# Estimates from a network trained on simulations

ScV6Sn4 (R-3m), (01-15) slab | ML-DFT (r2SCAN) | adsorption energy of H by r2SCAN: -1.20 eV